Estimated by a model fitted to DFT

film of P6_3/mmc Tc(0001) on P6_3/mmc GaS(0001)
functional: ML-r2SCAN+rVV10
remark: this method failed a lab check: work of separation
ideal work of separation (W_sep): 1.1 J/m2

film of Cmce Ga(111) on I4_1/amd Sn(100)
functional: ML-r2SCAN+rVV10
ideal work of separation (W_sep): 1.2 J/m2

film of P6_3/mmc Ho(10-10) on I4/mcm Co2B(211)
functional: ML-r2SCAN+rVV10
ideal work of separation (W_sep): 4 J/m2

film of P6_3mc CdSe(0001)A on P-3m1 BaMg2Bi2(0001)
functional: ML-r2SCAN+rVV10
ideal work of separation (W_sep): 0.9 J/m2

film of C2/c Pd5B2(100) on Fm-3m RbI(110)
functional: ML-r2SCAN+rVV10
remark: this method failed a lab check: work of separation
ideal work of separation (W_sep): 0.7 J/m2

film of Pm-3m Ca3BiN(110) on Fd-3m Ge(110)
functional: ML-r2SCAN+rVV10
ideal work of separation (W_sep): 1.4 J/m2

film of P4_2/nmc HfO2(100) on P4_2/nmc ZrO2(001)
functional: ML-r2SCAN+rVV10
ideal work of separation (W_sep): 2.3 J/m2

film of R-3c GaF3(0001) on P6_3/mmc MoTe2(0001)
functional: ML-r2SCAN+rVV10
ideal work of separation (W_sep): 0.2 J/m2

film of I-43d Cu15Si4(100) on Fm-3m NdSe(100)
functional: ML-r2SCAN+rVV10
ideal work of separation (W_sep): 1.8 J/m2

R-3m MgB9N(0001) on Pnma K2SO4(100)
functional: ML-r2SCAN+rVV10
ideal work of separation (W_sep): 0.9 J/m2

P63/mmc MoS2(0001) on P21 Te2O5(100)
functional: ML-r2SCAN+rVV10
ideal work of separation (W_sep): 0.5 J/m2

film of R-3c CaCO3(0001) on Fm-3m CdF2(111)
functional: ML-r2SCAN+rVV10
ideal work of separation (W_sep): 1 J/m2

MoSi2(110)/Re(0001) interface
functional: ML-r2SCAN+rVV10
remark: this method has passed no lab check, and failed one on pairs that react
separation work: 4.7 J/m2

bixbyite-structured In2O3(110)/Be(0001) interface
functional: ML-r2SCAN+rVV10
remark: this method failed a lab check: a work of adhesion's change between two substrates
separation work: 2.6 J/m2

P63/mmc V2AlC(0001) on Im-3m Ta(100)
functional: ML-r2SCAN+rVV10
ideal work of separation (W_sep): 4.5 J/m2

4H SiC(0001)A on Fm-3m Rb2O(111)
functional: ML-r2SCAN+rVV10
ideal work of separation (W_sep): 0.6 J/m2

film of I4/mcm AgAuF4(110) on Cc Cu2GeSe3(010)
functional: ML-r2SCAN+rVV10
ideal work of separation (W_sep): 0.7 J/m2

film of P6_322 Ni3N(0001) on F-43m AlAs(111)A
functional: ML-r2SCAN+rVV10
remark: this method failed a lab check: work of separation
ideal work of separation (W_sep): 2.6 J/m2

film of Cmcm ScGe2(010) on Fm-3m CaSe(100)
functional: ML-r2SCAN+rVV10
remark: this method failed a lab check: work of separation
ideal work of separation (W_sep): 0.7 J/m2

I4/m Ba2CaWO6(110) on F-43m GaAs(110)
functional: ML-r2SCAN+rVV10
ideal work of separation (W_sep): 0.8 J/m2

film of Pm-3m ScRh3(110) on P6/mmm CoSn(10-10)
functional: ML-r2SCAN+rVV10
ideal work of separation (W_sep): 3.4 J/m2

film of P-62m TaN(10-11) on P2_1/c Pd7Se2(001)
functional: ML-r2SCAN+rVV10
ideal work of separation (W_sep): 2.8 J/m2

Pm-3m Sc3InN(110) on Immm Na2PtO2(001)
functional: ML-r2SCAN+rVV10
remark: this method failed a lab check: work of separation
ideal work of separation (W_sep): 1.9 J/m2

film of Pm-3m TaIr3(100) on Pnma SrNbO3(010)
functional: ML-r2SCAN+rVV10
ideal work of separation (W_sep): 4 J/m2